crystal; symmetry; case; theory; result
monoclinic Ag2Ga2STe3; C2, no. 5; temperature: 300 K; ML-r2SCAN+rVV10; isotopically pure lattice thermal conductivity 0.82 W/(m K)
trigonal AgF6GaNi; P-31c, no. 163; temperature: 300 K; ML-r2SCAN+U; isotopically pure lattice thermal conductivity 1.98 W/(m K)
monoclinic CaF5Hg; C2/c, no. 15; temperature: 300 K; ML-r2SCAN+U; isotopically pure lattice thermal conductivity 1.54 W/(m K)
orthorhombic Ca2MgS2Se; Cmc2_1, no. 36; temperature: 300 K; ML-r2SCAN+rVV10; isotopically pure lattice thermal conductivity 5.2 W/(m K)
orthorhombic Ba2Li3N4Ta; Pnnm, no. 58; temperature: 300 K; ML-DFT (r2SCAN); isotopically pure lattice thermal conductivity 2.01 W/(m K)
orthorhombic HoSe2Tl; Cmc2_1, no. 36; temperature: 300 K; ML-r2SCAN+rVV10; isotopically pure lattice thermal conductivity 1.07 W/(m K)
monoclinic KRbS3Si; C2/m, no. 12; temperature: 300 K; ML-r2SCAN+rVV10; isotopically pure lattice thermal conductivity 0.72 W/(m K)
monoclinic Cl2F3Rb5; C2/m, no. 12; temperature: 300 K; ML-r2SCAN+rVV10; isotopically pure lattice thermal conductivity 1.06 W/(m K)
monoclinic B6Ca2O18SrTh3; Cm, no. 8; temperature: 300 K; ML-DFT (r2SCAN); isotopically pure lattice thermal conductivity 1.65 W/(m K)
CuTaO3F; P-1; at 300 K; ML-DFT (r2SCAN); isotopically pure lattice thermal conductivity 7.5 W/(m K)
trigonal In2O4SeSr2; P-3m1, no. 164; -; ML-r2SCAN+rVV10; mean lattice thermal conductivity with one isotope of each element at 300 K by the Boltzmann equation in r2SCAN 6.1 W/(m K)
tetragonal magnesium indium telluride; I-42m, no. 121; -; ML-r2SCAN+rVV10; mean lattice thermal conductivity with one isotope of each element at 300 K by the Boltzmann equation in r2SCAN 4.0 W/(m K)